Machine-learning estimates, not calculations

surrogate r2SCAN+rVV10 gives CuAl2 (110) deposited on BaZrO3 (110) (remark: this method failed a lab check: work of separation) a work per unit area to separate the interface into two free surfaces of 1.58 J m⁻².
surrogate r2SCAN+rVV10 predicts that TiH2 (101) deposited on TaIr3 (100) has a work per unit area to separate the interface into two free surfaces of 4.35 J m⁻².
surrogate r2SCAN+rVV10 gives NbTe4 (110) deposited on Cr3Si (100) a work per unit area to separate the interface into two free surfaces of 2.23 J m⁻².
surrogate r2SCAN+rVV10 gives SrGa4 (101) deposited on Pd3Sn (100) a work per unit area to separate the interface into two free surfaces of 3.25 J m⁻².